Estimated by a model fitted to DFT

crystal	symmetry	case	functional	remark	result
baddeleyite-type hafnium(IV) oxide	-	defect pair of interstitial Li and a Fe-on-Hf substitution	ML-predicted HSE	shallow levels aren't counted	(2+/+) level relative to the valence band maximum 0.39 eV
diamond-cubic germanium	-	defect pair of interstitial K and Te at a substitutional site	ML-predicted HSE	shallow levels aren't counted	(3+/+) level relative to the valence band maximum 0.47 eV
hexagonal La2O3	P-3m1	Cl on O's site next to interstitial O	surrogate HSE	-	E_bind (neutral pair from neutral constituents, positive = bound) 2.48 eV
zinc telluride	F-43m, no. 216	As diffusing interstitially, zinc-blende, q=+3	estimated r²SCAN	-	migration barrier 0.99 eV